ML estimates (not simulated directly):

Crystal & Space group & System & Theory & Remark & Result \\
\hline
Zn9In3SbPd3 & P3m1 & Pd and Sb on each other's sites, charge: 0 & ML-r2SCAN & - & antisite pair formation energy (nearby sites) 0.44 eV \\
Hg0.625Mg0.375Te/CdS0.125Te0.875 on MgSe0.3125Te0.6875(001) & - & - & ML-HSE06 + SOC & this method failed a lab check & valence-band edge of Hg0.625Mg0.375Te above that of CdS0.125Te0.875 0.17 eV \\
SrCoGe3 & I4mm & - & ML-r²SCAN, quasi-harmonic to first order & - & mean linear thermal expansion coefficient at 300 K from r2SCAN 14.1 ppm/K \\
MgRuSeI & Pmc21 & - & ML-HSEsol & without LO-TO splitting & highest Γ-point phonon frequency 346 cm^-1 \\